Values estimated by a neural network (not calculations).

ordered Ga$_{0.125}$Al$_{0.875}$N [No. 8]
functional: ML-HSE06
refractive index: 2.05